ML estimates for known or invented materials (not calculations).

At the ML-PBEsol level, a (001)-oriented BiTaTi surface (P4/nmm) shows a specific surface energy of 0.15 J/m^2. According to ML-r²SCAN, ZnAu6Pd5 (Cmmm) has a B0 of 166 GPa. At the ML-LDA level, BeCd4Te5 (I-4) shows a G of 17.1 GPa. According to ML-r²SCAN, Nb3Sn on ZnO(10-10) has an interfacial energy of 0.24 J/m^2. According to ML-r²SCAN, the (Fe_La + La_Fe) defect complex in Fe4LaP12 (Im-3) (charge: 0) has a ΔE for site exchange of a nearby atom pair of 7.32 eV. At the ML-r²SCAN level, Al3Ga4Ag (C2/m) shows a room-temperature resistivity of 9.5 μΩ cm. At the ML-r2SCAN+rVV10 level, Y4Ge3Te2S15 (R32) (at T = 300 K) shows a kL (no isotope scattering) of 0.81 W/m-K. According to ML-r²SCAN, amorphous Si29.2Y9.2O40N21.5 (remark: a learned potential made the glass) has an ε(0) of 9.1. At the ML-r2SCAN+rVV10 level, ScBiS3 (P2/m) (at T = 300 K) shows a kL (no isotope scattering) of 3.3 W/m-K. According to ML-r2SCAN+rVV10, amorphous Hf93Mg7 oxide (remark: a learned potential made the glass) has a formation energy per atom (E_form) of -3.70 eV per atom. According to ML-r2SCAN+rVV10 with HSE06 band edges, calcium magnesium nitride (0001) [P-3m1] with a gold (110) [Fm-3m] overlayer (remark: this method failed a lab check) has an Ec − EF at the interface of 2.50 eV. According to ML-r²SCAN, a dilute Ca dopant in elemental boron (B) (Im-3m) has a solution energy relative to the elemental solute of 2.49 eV. According to ML-r2SCAN+rVV10, the dicobalt silicide (100) [Pnma]/TmTl (110) [Pm-3m] interface (remark: this method failed a lab check) has an ideal work of separation (W_sep) of 3.76 J/m^2. According to ML-HSE06 + spin-orbit coupling, the junction between In0.3125Ga0.6875As0.3125Sb0.6875 and In0.375Al0.625As0.875Sb0.125 on GaAs(001) (remark: this method failed a lab check) has a hole barrier from In0.3125Ga0.6875As0.3125Sb0.6875 into In0.375Al0.625As0.875Sb0.125 of 0.93 eV. According to an ML model of the study of adsorption in HSE06+D4 (starting from r2SCAN's structures), a (001)-oriented Ba3Ge3O8 surface (Cmcm) has a ΔE_ads of O (HSE06-D4) of 1.76 eV. According to ML-r²SCAN, a stack with a mixed oxide of dysprosium (75%) and europium (25%) between amorphous SiO2 and amorphous HfO2 (remark: a learned potential made the glass; this method failed a lab check; the HfO2 is largely crystalline) has a Vth shift of -0.406 V.